Machine-learning estimates, not calculations

surrogate r2SCAN+rVV10 predicts that a KPrO<sub>2</sub> (0001)/Ag<sub>2</sub>BaGeS<sub>4</sub> (110) junction has a work of separation of 0.69 J/m2.
surrogate r2SCAN+rVV10 gives an Ir<sub>3</sub>Si (001)/Y<sub>3</sub>TaO<sub>7</sub> (010) junction (remark: this method failed a lab check: work of separation) a work of separation of 1.64 J/m2.
surrogate r2SCAN+rVV10 gives a CuAlSe<sub>2</sub> (101)/rhombohedral Ga<sub>2</sub>O<sub>3</sub> (10-11) junction a work of separation of 0.83 J/m2.
surrogate r2SCAN+rVV10 predicts that a TaRu (101)/Ta<sub>2</sub>C (0001) junction has a work of separation of 5.15 J/m2.
surrogate r2SCAN+rVV10 gives C2/m Zn2V2O7(110) on Pmn21 Cu2HgSiSe4(010) a work of separation of 0.37 J/m2.
surrogate r2SCAN+rVV10 predicts that a SrRuO<sub>3</sub> (100)/Pt<sub>2</sub>Si (112) junction has a work of separation of 2.69 J/m2.
surrogate r2SCAN+rVV10 gives a Ge<sub>4</sub>As<sub>2</sub>Te<sub>7</sub> (0001)/CaAgP (10-10) junction a work of separation of 0.89 J/m2.
surrogate r2SCAN+rVV10 gives Li(110) on Mo2B(101) (CuAl2 structure) (remark: this method has passed no lab check, and failed one on pairs that react) a work of separation of 2.29 J/m2.
surrogate r2SCAN+rVV10 predicts that P6/mmm ScB2(11-20) on Pnma PdSi(011) has a work of separation of 4.06 J/m2.
surrogate r2SCAN+rVV10 predicts that a NbAs (103)/Ru<sub>5</sub>Si<sub>3</sub> (010) junction has a work of separation of 2.94 J/m2.
surrogate r2SCAN+rVV10 gives a LaPb<sub>3</sub> (110)/ZrC (100) junction a work of separation of 1.58 J/m2.
surrogate r2SCAN+rVV10 gives a Ti<sub>5</sub>Si<sub>3</sub> (0001)/LuS (100) junction a work of separation of 2.02 J/m2.
surrogate r2SCAN+rVV10 predicts that a ScPt (111)/HfTe<sub>5</sub> (010) junction has a work of separation of 1.54 J/m2.
surrogate r2SCAN+rVV10 gives a LaH<sub>2</sub> (111)/CuAu<sub>3</sub> (100) junction a work of separation of 2.37 J/m2.
surrogate r2SCAN+rVV10 predicts that an InF<sub>3</sub> (10-14)/SrBi<sub>2</sub>O<sub>4</sub> (100) junction has a work of separation of 0.41 J/m2.
surrogate r2SCAN+rVV10 predicts that a Nb<sub>2</sub>C (100)/V<sub>3</sub>Ge (100) junction has a work of separation of 4.98 J/m2.
surrogate r2SCAN+rVV10 predicts that a Rh (110)/ZrTe (11-20) junction has a work of separation of 3.54 J/m2.
surrogate r2SCAN+rVV10 predicts that an AlInN<sub>2</sub> (100) [wurtzite (11-20)]/InN (10-10) junction has a work of separation of 2.05 J/m2.
surrogate r2SCAN+rVV10 gives a Lu<sub>2</sub>O<sub>3</sub> (110)/BeSe (110) junction a work of separation of 1.89 J/m2.
surrogate r2SCAN+rVV10 gives P63/mmc Mg(10-11) on P6/mmm CoSn(20-21) a work of separation of 1.91 J/m2.
surrogate r2SCAN+rVV10 predicts that a Pa (110)/Ru<sub>7</sub>B<sub>3</sub> (0001) junction has a work of separation of 6.08 J/m2.
surrogate r2SCAN+rVV10 predicts that P21/c Ca3WO6(001) on Fm-3m NaCl(100) has a work of separation of 0.97 J/m2.
surrogate r2SCAN+rVV10 predicts that a VB<sub>2</sub> (10-11)/AlGaN<sub>2</sub> (010) [wurtzite (10-10)] junction (remark: this method failed a lab check: work of separation) has a work of separation of 1.69 J/m2.
surrogate r2SCAN+rVV10 predicts that a ScRh<sub>3</sub> (110)/ZrOS (110) junction (remark: this method failed a lab check: work of separation) has a work of separation of 2.37 J/m2.